Crystal; Space group; System; Method; Remark; Result
interface of In0.4375Al0.4375Ga0.125As with GaAs, (001) orientation, at the in-plane lattice constant of InP; -; -; ML-HSE06 + spin-orbit coupling; this method failed a lab check; VBM of In0.4375Al0.4375Ga0.125As relative to GaAs -0.4 eV
Lu2Ge2O5Se2; I4/mmm; -; ML-DFT (r2SCAN); without LO-TO splitting; maximum zone-center phonon frequency (no LO-TO splitting) 901 cm⁻¹
Ga7 In12 Mg1 (2-1-16) surface; R-3; -; an ML model of the study of adsorption in HSE06 (starting from r²SCAN's structures); -; ΔE_ads(OH) at the HSE06 level -0.4 eV
LiNiNbO4; P4322; -; ML-r²SCAN+U+rVV10; -; B_0 131 GPa
monolayer InSe in contact with Ti2CCl2; -; -; ML-r²SCAN+rVV10; -; rigid work of separation 0.2 J/m^2
R-3m RbLaO2(0001) on P42/mnm GeO2(100), fit 2; -; -; ML-r²SCAN+rVV10; this method failed a lab check; interfacial work of separation 0.5 J/m^2
TaRu contact on AlSb (110); -; -; ML-DFT (r2SCAN); -; interface energy 0.3 J/m^2
Ni4 O15 Sc3 V2; C2/m; -; ML-r²SCAN+U; -; estimated energy band gap 0.3 eV
C8H24N2O4S; P6_3mc; -; ML-r²SCAN, quasi-harmonic to first order; -; r²SCAN orientation-averaged coefficient of linear thermal expansion at room temperature 26 10⁻⁶/K
Ho3 Li8 Ni3 Po1 Sb5 (112) surface; Immm; -; ML-DFT (r2SCAN); -; surface energy 0.7 J/m^2
As3 Be3 Sc1; Pbca; -; ML-r²SCAN+rVV10; -; B_0 87 GPa
Au3 Pd1 Sr2; Pmm2; -; ML-DFT (r2SCAN); -; ħω_p 4.6 eV
monolayer GaS in contact with TiN (100); -; -; ML-r²SCAN+rVV10 with HSE06 band edges; this method failed a lab check; Schottky barrier Φ_n 0.2 eV
P4 Si1 Sn1 Zn2; I-4; cerium at the tin position, in the growth that favours it most; ML-r²SCAN with HSE06 band edges; further charges may be stable; formation energy (E_F = E_g/2) 2.3 eV
Ca3(BS3)P; P63/mmc; at 300 K; ML-DFT (r2SCAN); -; κ_lat without phonon-isotope scattering 2.5 W/(m K)
Li6 Mg1 O4 (001) surface; P4_2/nmc; from the bulk band edges; ML-hybrid DFT (HSE06); -; E_vac − E_VBM 5.1 eV